Output of a DFT surrogate for real and hypothetical materials (not simulated directly)

We ran ML-r2SCAN+rVV10 on amorphous Ti22.1Nb6.3La4.6O66.9 (remark: a learned potential made the glass) and found that its formation energy is -3.31 eV/atom.

We ran ML-r²SCAN on amorphous Ti76Al24 oxide (remark: a learned potential made the glass) and found that its static dielectric constant is 24.3.

We ran ML-r2SCAN+rVV10 on a (10-1)-oriented As4Ca3Ga2 surface (space group C2/c, monoclinic) (from the bulk band edges) and found that its ionization energy is 3.75 eV.

When amorphous Si28.9Hf5.1O62N4 is calculated with ML-r2SCAN+rVV10 (remark: a learned potential made the glass), the Young's modulus is 78 GPa.

We ran ML-r²SCAN on amorphous Hf29.3Mg4.5Si1O65.2 (remark: a learned potential made the glass) and found that its static dielectric constant is 18.0.

We ran ML-r2SCAN, quasi-harmonic to first order on La2P (space group P-31m, trigonal) and found that its mean linear thermal expansion at 300 K by r2SCAN is 9.4 10⁻⁶/K.

We ran ML-r²SCAN on N4Ta3Ti (space group Pm-3m, cubic) and found that its shear modulus is 146 GPa.

When amorphous silver-gallium-selenium (28 at.% Ag, 28 at.% Ga and 44 at.% Se) is calculated with ML-r2SCAN+rVV10 (remark: a learned potential made the glass), the Young's modulus is 42.4 GPa.